Machine-learning estimates, not calculations

ML-estimated r²SCAN+rVV10 gives Cmcm CrB(111) on P-6m2 ZrTe(10-10) a work of separation of 0.9 J/m².